Surrogate-model predictions

With surrogate r²SCAN, we obtain for the Mg–vacancy pair moving on the Zr sublattice in ZrN in Fm-3m, cubic (rock-salt) a migration barrier of 3.73 eV.
With ML-estimated r²SCAN, we obtain for Pd migration by the interstitial mechanism in HfO2 in Pca21 (polar orthorhombic, charge +2) a migration barrier of 2.13 eV.
With ML-predicted HSE, we obtain for a defect pair of a Sn atom occupying a Hf lattice site and a La atom occupying a Hf lattice site in HfSiO4 in I41/amd, tetragonal a binding energy (positive if they attract) (Fermi level at the valence band's top) of -0.01 eV.
With ML-estimated HSE, we obtain for Ta on Al's site next to interstitial Li in alpha-Al2O3 in R-3c a binding energy (positive if they attract) (Fermi level at the conduction band's bottom) of 1.64 eV.
With ML-estimated HSE, we obtain for interstitial Fe next to interstitial N in cubic BAs in F-43m a binding energy (positive if they attract) (Fe_i(+1) + N_i(-1) → Fe_i–N_i(0)) of 1.62 eV.
Calculations on a defect pair of an O vacancy and a Li atom occupying a Zr lattice site in HfZrO4 in Pc, monoclinic (long-range-ordered alloy) with estimated HSE (remark: shallow levels aren't counted) yield a transition level below conduction band (+2/+1) of 4.82 eV.
Calculations on Li on Ga's site next to Zn on Ga's site in zinc-blende GaSb in F-43m with surrogate HSE yield a binding energy (positive if they attract) (Li_Ga(-2) + Zn_Ga(-1) → Li_Ga–Zn_Ga(-3)) of -0.5 eV.
With estimated HSE, we obtain for a defect pair of a Be atom occupying a Ga lattice site and an Ag atom occupying a Ga lattice site in monoclinic Ga2O3 a binding energy (positive if they attract) (Ag_Ga(0) + Be_Ga(-1) → Ag_Ga–Be_Ga(-1)) of 0.55 eV.
With estimated HSE, we obtain for a defect pair of a N interstitial and a Li interstitial in tetragonal SrTiO3 in I4/mcm, tetragonal (remark: shallow levels aren't counted) a transition level above valence band (+1/0) of 2.08 eV.
Calculations on Fe_i migration in Cu2O in Pn-3m, cubic (cuprite, +2 charge state) with ML-predicted r²SCAN yield a migration barrier of 0.65 eV.
Calculations on a defect pair of a Te atom occupying an O lattice site and a S atom occupying an O lattice site in low quartz (SiO2) with ML-estimated HSE yield a binding energy (positive if they attract) (S_O(+1) + Te_O(+1) → S_O–Te_O(+2)) of 1.17 eV.
With ML-estimated HSE, we obtain for In on C's site next to interstitial C in C in Fd-3m a binding energy (positive if they attract) (In_C(0) + C_i(0) → In_C–C_i(0)) of 3.33 eV.
With estimated HSE, we obtain for a defect pair of a Mg atom occupying an Al lattice site and an I atom occupying an O lattice site in rhombohedral perovskite LaAlO3 a binding energy (positive if they attract) (I_O(+1) + Mg_Al(-1) → I_O–Mg_Al(0)) of 0.47 eV.
With ML-predicted r²SCAN, we obtain for C migration by the interstitial mechanism in SnO2 in P42/mnm (rutile, charge -2) a migration barrier of 1.49 eV.
With ML-predicted HSE, we obtain for a defect pair of an O vacancy and a Te atom occupying an O lattice site in cubic Y2O3 in Ia-3, cubic a binding energy (positive if they attract) (Te_O(0) + v_O(-1) → Te_O–v_O(-1)) of 0.94 eV.
Calculations on As on O's site next to Nb on Zn's site in InGaZnO4 in P2/m (an ordered alloy) with surrogate HSE (remark: shallow levels aren't counted) yield a transition level above valence band (+4/+3) of 0.91 eV.
Calculations on a defect pair of a Zn atom occupying a C lattice site and C on the Si site in 4H-SiC with ML-HSE (remark: shallow levels aren't counted) yield a transition level above valence band (0/-1) of 1.34 eV.
With ML-predicted HSE, we obtain for Sb migration by the vacancy mechanism in Si in Fd-3m (diamond-cubic, on Si's site, paired with a vacancy of Si, charge +2) a migration barrier of 1.97 eV.
Calculations on a defect pair of a Mo atom occupying a Ga lattice site and a Cd atom occupying a Ga lattice site in hexagonal GaN with estimated HSE yield a binding energy (positive if they attract) (between neutral defects) of 2.66 eV.
Calculations on W migration by the interstitial mechanism in ZrO2 in P21/c (monoclinic, charge +4) with ML-r²SCAN yield a migration barrier of 2.41 eV.
Calculations on a defect pair of interstitial O and a Ca atom occupying an In lattice site in bixbyite In2O3 with ML-HSE yield a binding energy (positive if they attract) (Ca_In(0) + O_i(+2) → Ca_In–O_i(+2)) of 1.25 eV.
With ML-estimated r²SCAN, we obtain for the Na–vacancy pair moving on the Ge sublattice in Ge in Fd-3m, cubic (diamond-cubic, +1 charge state) a migration barrier of 1.77 eV.
Calculations on a defect pair of an In atom occupying a B lattice site and a Hf atom occupying a B lattice site in h-BN with estimated HSE (remark: shallow levels aren't counted) yield a transition level above valence band (-1/-2) of 5.49 eV.
Calculations on a defect pair of a Cr interstitial and a Cl atom occupying a S lattice site in 2H-WS2 in P63/mmc, hexagonal with surrogate HSE (remark: shallow levels aren't counted) yield a transition level above valence band (+1/0) of 1.28 eV.
Calculations on a defect pair of a Li interstitial and an Ag atom occupying a Ti lattice site in rutile TiO2 in P42/mnm, tetragonal with estimated HSE (remark: shallow levels aren't counted) yield a transition level below conduction band (+1/0) of 2.87 eV.
Calculations on C on Ga's site next to F on As's site in zinc-blende GaAs in F-43m with estimated HSE yield a binding energy (positive if they attract) (C_Ga(-1) + F_As(0) → C_Ga–F_As(-1)) of 2.03 eV.
Calculations on the vanadium–vacancy pair moving on the Co sublattice in Co in P63/mmc, hexagonal (hcp) with estimated r²SCAN yield a migration barrier of 0.81 eV.
With surrogate HSE, we obtain for a defect pair of a S atom occupying an O lattice site and a Mg atom occupying a Ge lattice site in alpha-quartz GeO2 a binding energy (positive if they attract) (Mg_Ge(-1) + S_O(0) → Mg_Ge–S_O(-1)) of 1.46 eV.
Calculations on a defect pair of a P atom occupying a S lattice site and a B atom occupying a Mo lattice site in 2H-MoS2 in P63/mmc, hexagonal with ML-HSE yield a binding energy (positive if they attract) (B_Mo(0) + P_S(-1) + h⁺ → B_Mo–P_S(0)) of 1.21 eV.
With estimated HSE, we obtain for S migration by the interstitial mechanism in CdTe in F-43m (zinc-blende, charge 0) a migration barrier of 0.65 eV.
Calculations on Be on Zn's site next to Sc on Zn's site in wurtzite ZnO in P63mc with estimated HSE yield a binding energy (positive if they attract) (Be_Zn(0) + Sc_Zn(+1) → Be_Zn–Sc_Zn(+1)) of 0.1 eV.
With ML-estimated HSE, we obtain for interstitial Be next to interstitial K in cubic Sc2O3 in Ia-3 a binding energy (positive if they attract) (Be_i(0) + K_i(-1) → Be_i–K_i(-1)) of 0.78 eV.